Calculated results with some random noise added

With approximate HSE06, we obtain for As on Si's site next to Se on Si's site in diamond cubic Si (space group Fd-3m) a binding energy (positive if they attract) (As_Si(+1) + Se_Si(0) → As_Si–Se_Si(+1)) of 0.45 eV.
With approximate HSE06, we obtain for the Nb-Y pair (Nb_Hf–Y_Hf) in monoclinic HfO2 (space group P21/c) a binding energy (positive if they attract) (Nb_Hf(+1) + Y_Hf(0) → Nb_Hf–Y_Hf(+1)) of -0.02 eV.
Calculations on the C-vacancy pair (C_Ga–Vac_N) in wurtzite GaN (space group P63mc) with approximate HSE06 (remark: C_Ga–v_N can rearrange into a lower defect) yield a binding energy (positive if they attract) (C_Ga(+1) + v_N(+3) → C_Ga–v_N(+4)) of 0.98 eV.